Compound, Space group, Theory, Result
triclinic NiV2Te2O10, P-1, ML-r²SCAN+U, highest phonon frequency 924 cm-1
rhombohedral SrAgSBr, R-3m, ML-r²SCAN+rVV10 shifted to the HSE06 gap, refractive index at 589 nm (across c) 2.21